ML estimates (not calculations):

cubic Ca4Pd5Ge4 in P-43m by ML-DFT (PBEsol) -> modulus of rigidity 30.7 GPa
Co3Sn4Pd4Ru in R3m by ML-DFT (PBEsol) -> modulus of rigidity 39.3 GPa
orthorhombic Sr4P4O13(O2) in Pbcn by ML-r2SCAN+rVV10 -> modulus of rigidity 28.4 GPa
ReMnGe2 in P21/m by ML-r2SCAN+rVV10 -> modulus of rigidity 79 GPa